- PbSnO₃/LaScO₃ heterojunction, coherently strained to (001)-oriented SrTiO₃: an ML model of a dielectric-dependent hybrid with spin–orbit coupling (remark: this method failed a lab check) electron barrier from the first layer into the second 2.56 eV
- β-Al0.75In0.5Ga0.75O3/β-Al1.5In0.5O3 on β-Al0.5Ga1.5O3(010): an ML model of a dielectric-dependent hybrid with spin–orbit coupling (remark: this method failed a lab check) electron barrier from the first layer into the second 0.91 eV
- SrHf₀.₇₅Sn₀.₂₅O₃/NaSbO₃ heterojunction, coherently strained to (001)-oriented BaTiO₃: an ML model of a dielectric-dependent hybrid with spin–orbit coupling (remark: this method failed a lab check) electron barrier from the first layer into the second -3.96 eV
- β-(Al₀.₂₅Ga₀.₇₅)₂O₃/β-AlSc₀.₅Ga₀.₅O₃ heterojunction, coherently strained to (2̄01)-oriented β-Al₀.₅Ga₁.₅O₃: an ML model of a dielectric-dependent hybrid with spin–orbit coupling (remark: this method failed a lab check) electron barrier from the first layer into the second 0.99 eV